Estimated by a model fitted to DFT

Task: estimate the surrogate HSE06 result for a single In atom replacing Ga adjacent to the Sn-on-Ga substitution in wurtzite GaN.
Answer: equilibrium binding energy at the conduction band's bottom -0.02 eV

Task: estimate the ML-predicted HSE06 result for Mg substituting for Sn and a single Li atom replacing Sn side by side in tetragonal rutile SnO2 (remark: shallow levels aren't counted).
Answer: transition level above valence band (-3/-4) 2.41 eV

Q: What does ML-estimated HSE06 give for Ga on Zr's site next to In on Zr's site in m-ZrO2?
A: The energy gain upon Ga_Zr(-1) + In_Zr(-1) → Ga_Zr–In_Zr(-2) is -0.02 eV.

Q: What does surrogate HSE06 give for the La_Al substitutional defect as a nearest neighbour of interstitial H in wurtzite AlN (space group P63mc)?
A: The stabilization energy of the pair in La_Al(0) + H_i(+1) → La_Al–H_i(+1) is 0.87 eV.

Q: What does ML-predicted HSE06 give for a nearest-neighbor pair of gallium in place of one oxygen atom and an iron atom occupying a hafnium site in HfZrO4 (space group Pc) (an ordered alloy)?
A: The binding energy (positive if they attract) (Fe_Hf(-1) + Ga_O(0) → Fe_Hf–Ga_O(-1)) is 1.78 eV.

Q: What does ML-HSE06 give for Pt on the C sublattice in the first coordination shell of interstitial Cr in 4H-SiC?
A: The binding energy in the neutral charge state is 2.24 eV.

Task: estimate the ML-estimated HSE06 result for C interstitial, q = -2 in ZnSe (zinc-blende).
Answer: migration barrier 1.26 eV

Q: What does surrogate r2SCAN give for Ge-site Re with an adjacent Ge vacancy with charge +2 in Ge (diamond-cubic)?
A: The migration energy is 1.65 eV.

Q: What does ML-HSE06 give for a single Li atom replacing Si with substitutional As on the Si site as its nearest neighbour in β-Si3N4?
A: The binding energy for E_F pinned at the valence band's top is 0.43 eV.

Q: What does surrogate HSE06 give for the 0 state of diffusing C interstitials in Al2O3 (corundum)?
A: The diffusion barrier is 2.95 eV.

Task: estimate the ML-estimated HSE06 result for the nearest-neighbour pair of substitutional Zn on the Y site and substitutional Hf on the Y site in cubic Y2O3 (space group Ia-3).
Answer: charge-conserving binding energy for Hf_Y(-1) + Zn_Y(-1) → Hf_Y–Zn_Y(-2) 0.8 eV

Q: What does ML-predicted HSE06 give for the I_As-Sn_Ga pair in zinc-blende GaAs?
A: The fixed-charge binding energy (q = 0) is 0.2 eV.

Task: estimate the ML-predicted HSE06 result for substitutional O on the C sublattice diffusing with a C vacancy in the -2 charge state in C (diamond-cubic).
Answer: hopping barrier for long-range diffusion 6.03 eV

Task: estimate the surrogate HSE06 result for the Mg_La-Mn_i complex in hexagonal La2O3.
Answer: binding energy (positive if they attract) (between neutral defects) 3.53 eV

Task: estimate the surrogate HSE06 result for a complex of C at an O site and a Cu atom at an interstitial site in β-Ga2O3.
Answer: binding energy (Fermi level at the host's own trapped hole's level) -2.89 eV

Task: estimate the ML-HSE06 result for B on the Hf sublattice and a single Mg atom replacing Hf side by side in monoclinic HfO2.
Answer: E_B (neutral) 1.37 eV

Q: What does surrogate HSE06 give for Sb on a lattice site complexed with a vanadium interstitial defect in Si?
A: The binding energy (positive if they attract) (Sb_Si(+1) + vanadium_i(0) → Sb_Si–vanadium_i(+1)) is 0.15 eV.

Task: estimate the ML-predicted HSE06 result for Co_int in the +1 charge state in wurtzite ZnO.
Answer: migration enthalpy 0.63 eV

Task: estimate the ML-estimated HSE06 result for Sc on Zn's site next to interstitial S in zinc-blende ZnS (remark: shallow levels aren't counted).
Answer: +1/0 level relative to the VBM 2.65 eV

Q: What does ML-HSE06 give for a nearest-neighbor pair of Zn replacing an In atom and substitutional K on the In sublattice in bixbyite In2O3 (space group Ia-3)?
A: The association energy for K_In(-2) + Zn_In(-1) → K_In–Zn_In(-3) is -0.51 eV.

Q: What does ML-estimated HSE06 give for sulfur substituting for oxygen beside gallium substituting for silicon in HfSiO4 (space group I41/amd)?
A: The binding energy (positive if they attract) (between neutral defects) is 1.83 eV.

Task: estimate the estimated HSE06 result for one N atom in place of a host P atom paired with a single Nb atom replacing In at nearest-neighbour distance in cubic InP (space group F-43m).
Answer: neutral-state association energy 0.34 eV

Q: What does ML-HSE06 give for a complex of the P_Si substitutional defect and Fe substituting for Si at nearest-neighbour separation in α-quartz SiO2 (remark: shallow levels aren't counted)?
A: The 0/-2 level relative to the VBM is 6.72 eV.

Q: What does estimated HSE06 give for the nearest-neighbour configuration of one Ga atom in place of a host Si atom and the H_i defect in orthorhombic Si2N2O (remark: shallow levels aren't counted)?
A: The ε(0/-2) − E_V is 4.77 eV.

Task: estimate the ML-HSE06 result for Si on Sc's site next to interstitial Ni in bixbyite Sc2O3 (remark: shallow levels aren't counted).
Answer: transition level for +2/+1 relative to the VBM 3.08 eV

Task: estimate the ML-estimated HSE06 result for the Y_Mg-Mn_i pair in MgO (space group Fm-3m).
Answer: binding energy of the complex formed via Y_Mg(+1) + Mn_i(0) → Y_Mg–Mn_i(+1) 0.26 eV

Task: estimate the surrogate HSE06 result for Na on W's site next to interstitial H in bulk 2H-WSe2.
Answer: energy gain upon Na_W(-3) + H_i(+1) → Na_W–H_i(-2) 1.72 eV

Task: estimate the ML-predicted r2SCAN result for the +3 state of F_O bound to a nearest-neighbour O vacancy in anatase TiO2.
Answer: migration enthalpy 1.16 eV

Task: estimate the ML-predicted HSE06 result for Be in place of one Ge atom paired with a C atom at an interstitial site in rutile GeO2 (remark: shallow levels aren't counted).
Answer: thermodynamic 0/-1 level above the valence band 3.54 eV

Task: estimate the ML-estimated HSE06 result for the 1NN complex of the W-on-Si substitution with Ti substituting for Si in zircon (ZrSiO4).
Answer: binding energy for E_F pinned at the valence band's top 0 eV

Task: estimate the ML-r2SCAN result for H interstitial with charge +1 in MoS2 (space group P63/mmc) (bulk 2H).
Answer: diffusion barrier 0.57 eV

Task: estimate the ML-estimated r2SCAN result for C_Si + V_Si complex in CoSi2 (space group Fm-3m) (fluorite-type).
Answer: migration energy 1.84 eV